Note: every value here is a machine-learned estimate of the named method's result; none was calculated or measured. Some random noise has been added.

For the Li(110)-on-TaN-ended Ta2N(-12-11) (ε-Fe2N structure) interface carrying O at a coverage of 2/3 ML (remark: this method has passed no lab check, and failed one on pairs that react), surrogate r2SCAN+rVV10 gives the work of separation (relaxed, with the impurity staying on whichever surface gives the lower energy) as 2.28 J/m2.
The value we adopt for the surrogate HSE06 total complex binding energy (summed formation energies of the neutral constituents minus that of the neutral cluster) of a vacancy decorated with one Bi and one P on adjacent substitutional sites in Ge (Fd-3m) is 3.50 eV.
The surrogate r2SCAN+rVV10 interfacial work of separation for Ag(111) in contact with MoO2(010) (tugarinovite structure) across an interface containing Cl at 7.4 atoms per nm² (remark: this method has passed no lab check, and failed one on pairs that react) is 0.30 J/m².
Within surrogate r2SCAN, the relaxed separation work for monazite-type LaPO4(010) coated with Rh(001), with 0.17 ML of Mn at the boundary (remark: not checked against measurements) comes to about 0.64 J/m².
Surrogate r2SCAN | the CuPd(110)/rhombohedral perovskite-type LaAlO3(10-14) interface after the addition of H at 2/3 monolayer coverage (remark: not checked against measurements) | relaxed work of separation (impurity left on the energetically preferred surface) | 0.8 J/m2
The value we adopt for the surrogate r2SCAN interfacial segregation energy (energy at the preferred interface site, taking the semiconductor interior as zero) of the Hf5Si3 (Mn5Si3 type)/Si(111) heterointerface hosting one C atom in place of a host Si atom (remark: an idealized interface) is -1.8 eV.
For the pairing energy (isolated neutral defects minus neutral pair, positive if bound) of SiGe, ordered as zinc blende (the real alloy is random) with Be on the Ge sublattice sitting right next to an interstitial Ru atom, surrogate HSE06 yields about 1.72 eV.
Checked the surrogate r2SCAN+rVV10 relaxed adhesion energy (work per area to split the interface, minimized over which surface keeps the impurity) for In(101) deposited over H at a dose of 1.3e15 cm^-2 on Ta-ended TaN(0001) (tungsten carbide structure) (remark: this method has passed no lab check, and failed one on pairs that react) and got 0.86 J/m2.
The value we adopt for the surrogate HSE06 defect-pair binding energy (all species neutral, positive for attraction) of the nearest-neighbour configuration of Al at an interstitial site and the F-on-O substitution in TiO2 (I41/amd) is about -0.53 eV.
In the surrogate HSE06 description of the first-neighbour pair formed by substitutional Zr on the Ti site and the Fe_Sr substitutional defect in SrTiO3, the pair binding energy (energy of the isolated neutral defects minus that of the neutral pair) is 0.7 eV.
For the NMg3V cluster in Ge, surrogate HSE06 gives the total binding energy (neutral cluster relative to all its separate neutral parts, positive if bound) as 3.95 eV.
If surrogate r2SCAN+rVV10 is used for anti-rutile-type Ti2N(101) covered first with 1.1e15 S atoms per square centimetre and then with La(111) (remark: this method has passed no lab check, and failed one on pairs that react), the resulting interfacial work of separation is about 1.64 J/m2.
In this work, the binding energy (drop in energy from two distant neutral defects to one neutral pair) for substitutional In and a single Al interstitial side by side in silicon at the surrogate HSE06 level is 1.84 eV.
With the surrogate r2SCAN+rVV10 functional, the work of separation for an overlayer of TiN(001) on YF3(010) (β-YF3 structure) with 0.62 ML of H at the buried interface (remark: this method failed a lab check: a work of adhesion's change between two substrates) works out to 0.51 J/m2.
With surrogate r2SCAN, the interfacial segregation energy (energy at the preferred interface site, taking the semiconductor interior as zero) for an extra Ti atom between lattice sites at the junction of Mo and Si(110) (remark: an idealized interface) is -2.5 eV.
